Estimates for ideal, clean interfaces

According to ML-r²SCAN+rVV10, the ε-Cu15Si4 (110)/skutterudite IrSb3 (110) interface (remark: this method failed a lab check: work of separation) has an ideal work of separation of 2.48 J/m².

At the ML-r²SCAN+rVV10 level, the bcc Na (100)/orthorhombic Ag2SeO4 (001) interface (remark: this method failed a lab check: work of separation) shows an ideal work of separation of 1.35 J/m².